monoclinic AgZnGaSe3 in No. 8 by ML-r²SCAN -> average phonon wavenumber 143 cm⁻¹
GdO2 in Pa-3 by ML-r²SCAN -> average phonon wavenumber 303 cm⁻¹
Pb2SbF in R-3m by ML-r²SCAN+rVV10 -> average phonon wavenumber 94 cm⁻¹
monoclinic Tl2Zn2TeO6Br2 in No. 14 by ML-r²SCAN -> average phonon wavenumber 263 cm⁻¹
trigonal Ba5RaMoIrO11 in No. 156 by ML-r²SCAN -> average phonon wavenumber 260 cm⁻¹
orthorhombic Tl2GeSe3 in No. 44 by ML-r²SCAN -> average phonon wavenumber 103 cm⁻¹
orthorhombic LiMo2O2 in No. 74 by ML-r²SCAN -> average phonon wavenumber 338 cm⁻¹
tetragonal Cs2PdF4 in No. 123 by ML-r²SCAN -> average phonon wavenumber 190 cm⁻¹
orthorhombic K3AlP2 in No. 72 by ML-r²SCAN -> average phonon wavenumber 172 cm⁻¹
trigonal CaZn(SO4)2 in No. 147 by ML-r²SCAN -> average phonon wavenumber 486 cm⁻¹
GaScO3 in Pna21 by ML-r²SCAN -> average phonon wavenumber 377 cm⁻¹
monoclinic Al2Se2O in No. 12 by ML-r²SCAN+rVV10 -> average phonon wavenumber 285 cm⁻¹
monoclinic Cs3BS3 in No. 14 by ML-r²SCAN+rVV10 -> average phonon wavenumber 194 cm⁻¹
monoclinic C4H10CdBr4F6N2 in No. 15 by ML-r²SCAN+rVV10 -> average phonon wavenumber 925 cm⁻¹
PtScPaS6 in P-1 by ML-r²SCAN -> average phonon wavenumber 216 cm⁻¹
orthorhombic KNaPtO3 in No. 33 by ML-r²SCAN -> average phonon wavenumber 307 cm⁻¹